Estimates, from a fitted model

Table. ML-estimated E_g [eV].
Sr2Yb4MgS9 is 2.41
YbIn2Si3BiO12 is 3.43
Eu0.02Ba0.98Fe2As2 (I4/mmm) is 0.30
Na3Al3Bi4W6O30 is 3.51
RbHgInSe3 is 2.08
ScSmW2O9 is 3.81
Al1.96V0.04PO7H3 is 4.62
In4Se2.25Te0.75 is 0.61
RbNb3(SbO3)4 is 2.85
Sr0.3Ba0.7Ca2P2 is 2.04
Sr0.92Ba0.08O is 5.37
Ag3Li(SO4)2 (P-3m1) is 4.16
LiIn5Se8 is 1.73
Ca3Fe2Cu2S2O5 is 1.20
Cu3NaTi2O6 (C2/c) is 2.31
V3Sb3Se4O21 is 2.55
LiZn2GaSe4 is 2.87
Lu0.46Nd0.54VO4 is 3.57
ZnPdCl4 (Pbcn) is 2.23
Ga8Hg3P8Se2S is 1.66
KPrSn0.6Ge0.4Se4 is 2.06
Eu2WS6 is 1.39
K4CuBi2Cl12 is 2.10
KHfAgTe3 is 0.72